Output of a DFT surrogate for possibly hypothetical materials (not simulated directly)

compound & symmetry & case & method & migration barrier [eV] \\
\hline
ErCuAs2 & P4/nmm & As migration by the interstitial mechanism, path: the easiest & ML-r²SCAN on a learned potential's paths & 0.29 \\
Sr2PdThO6 & P21/c & Sr migration by the vacancy mechanism, charge: 2, path: the easiest & ML-r²SCAN on a learned potential's paths & 2.47 \\
ordered Zn₀.₇₅Cd₀.₂₅S & P4̄3m & Znᵢ migration, ion charge: 2, path: the easiest & ML-r²SCAN+rVV10 on a learned potential's paths & 0.78 \\
YSbO4 & P4/nbm & O migration by the vacancy mechanism, charge: -2, path: the easiest & ML-r²SCAN on a learned potential's paths & 0.64 \\
Li₂HgS₂ & C2/m & Hgᵢ migration, ion charge: 2, path: the easiest & ML-r²SCAN on a learned potential's paths & 0.40 \\
nitrogen & R3̄m & N vacancy (V_N) diffusion, path: the easiest & ML-r²SCAN+rVV10 on a learned potential's paths & 0.46 \\
Ca5NbN5 & Pbcm & Ca migration by the interstitial mechanism, charge: 2, path: the easiest & ML-r²SCAN on a learned potential's paths & 0.42 \\
Rh₂Pd₂Be₃ & I4mm & Pdᵢ migration, path: the easiest & ML-r²SCAN on a learned potential's paths & 0.39 \\
H-phase Ti₂AlN & - & N vacancy (V_N) diffusion, path: the easiest & ML-r²SCAN on a learned potential's paths & 3.65 \\
ordered InSb₀.₂₅As₀.₇₅ & P4̄3m & Asᵢ migration, path: the easiest & ML-HSE06 on a learned potential's paths & 0.65 \\
LaZn₁₁ & I4₁/amd & La vacancy (V_La) diffusion, path: the easiest & ML-r²SCAN on a learned potential's paths & 3.09 \\
Tb5O4(SeO3)2Cl3 & C2/m & Cl migration by the vacancy mechanism, charge: -1, path: the easiest & ML-r²SCAN on a learned potential's paths & 0.76 \\
Ba₂BiAlO₅ & C2/m & Ba vacancy (V_Ba) diffusion, ion charge: 2, path: the easiest & ML-r²SCAN on a learned potential's paths & 1.49 \\
Cu₂FeGeSe₄ & Pmn2₁ & Feᵢ migration, ion charge: 1, path: the easiest & ML-r²SCAN on a learned potential's paths & 0.70 \\
Nb3Se & Pm-3n & Nb migration by the vacancy mechanism, path: the easiest & ML-r²SCAN on a learned potential's paths & 1.46 \\
CaAlAtO₆ & P3̄1c & O vacancy (V_O) diffusion, ion charge: -2, path: the easiest & ML-r²SCAN on a learned potential's paths & 1.25 \\
ordered In₀.₂₅Al₀.₇₅Sb & P4̄3m & Al vacancy (V_Al) diffusion, ion charge: 3, path: the easiest & ML-HSE06 on a learned potential's paths & 1.77 \\
Co10Cu3Pb2O15 & P-1 & Co migration by the vacancy mechanism, charge: 2, path: the easiest & ML-HSE06 on a learned potential's paths & 1.20 \\
ScTi₄N₄ & C2/c & Scᵢ migration, path: the easiest & ML-r²SCAN on a learned potential's paths & 1.47 \\
Ag₂TiSe₃ & P2₁/c & Ag vacancy (V_Ag) diffusion, ion charge: 1, path: the easiest & ML-r²SCAN on a learned potential's paths & 0.24 \\
BaCa₄Zn₆ & P6̄m2 & Ba vacancy (V_Ba) diffusion, path: the easiest & ML-r²SCAN on a learned potential's paths & 0.92 \\
Cd₂MgWO₆ & P2₁/c & O vacancy (V_O) diffusion, ion charge: -2, path: the easiest & ML-r²SCAN on a learned potential's paths & 1.06 \\
Pt35SnS36 & Pmm2 & Pt migration by the interstitial mechanism, charge: 1, path: the easiest & ML-HSE06 on a learned potential's paths & 0.95 \\
ordered Al₀.₇₅Ga₀.₂₅Te & P3̄ & Ga vacancy (V_Ga) diffusion, path: the easiest & ML-r²SCAN+rVV10 on a learned potential's paths & 1.12 \\
As₂Te₂Se & P2₁/c & Seᵢ migration, path: the easiest & ML-r²SCAN+rVV10 on a learned potential's paths & 0.49 \\
TiRu₇ & P6̄m2 & Ru vacancy (V_Ru) diffusion, path: the easiest & ML-r²SCAN on a learned potential's paths & 1.71 \\
MgMn₄S₆ & P1̄ & S vacancy (V_S) diffusion, ion charge: -2, path: the easiest & ML-r²SCAN+rVV10 on a learned potential's paths & 0.97 \\
KHgF3 & Pm-3m & F migration by the vacancy mechanism, charge: -1, path: the easiest & ML-r²SCAN on a learned potential's paths & 0.12 \\
Ti₃NbN₂ & Cmcm & N vacancy (V_N) diffusion, path: the easiest & ML-r²SCAN on a learned potential's paths & 2.86 \\
BRuO₄ & C2/m & Bᵢ migration, ion charge: 3, path: the easiest & ML-HSE06 on a learned potential's paths & 1.16 \\
Na₂SrPtCl₂O₁₁ & Pbca & O vacancy (V_O) diffusion, ion charge: -2, path: the easiest & ML-r²SCAN on a learned potential's paths & 0.82 \\
zinc tin phosphide & I4̄2d & Zn vacancy (V_Zn) diffusion, ion charge: 2, path: the easiest & ML-r²SCAN on a learned potential's paths & 1.82 \\